Estimates, from a fitted model

# ML-estimated ionization energy IE [electron-volts]; ML-estimated θ_D [kelvin]; ML-estimated thermal conductivity [W/(m K)]; ML-estimated formation enthalpy per atom [eV atom⁻¹]
MnAgSF = 5.72, 241, 1.26, -1.33
C0.25N0.75 = 7.05, 287, 7.8, 0.59
magnesium germanium phosphide = 5.72, 400, 21.5, -0.41
thallium trichloride [R-3, rhombohedral] = 8.82, 125, 0.79, -0.81
AlAs2CsK2 = 1.77, 179, 0.76, -0.70
C3N = 5.48, 520, 36.4, 0.19
SrMg2As2 = 4.35, 346, 5.8, -1.08
Zn1.4Sn0.6N2 = 5.67, 464, 23.1, -0.13
SnH6CNF3 = 7.38, 251, 1.07, -0.97
Ca1.1Zn0.9N2 [P63mc] = 3.16, 485, 4.16, -0.58
SI4 = 5.96, 101, 0.85, 0.08